Crystal & Symmetry & Method & Electronic DOS at the Fermi energy [per eV per atom] \\
\hline
Au$_{5}$V$_{4}$ & I4/m & ML-r2SCAN & 0.547 \\
Pd$_{3}$Si$_{2}$Sr & P6/mmm & ML-r2SCAN & 0.558 \\
PbTi5Al6 & Immm & ML-r2SCAN & 0.580 \\
Ac$_{15}$FeMn$_{3}$Sc$_{5}$ & F$\bar{4}$3m & ML-r2SCAN & 0.98 \\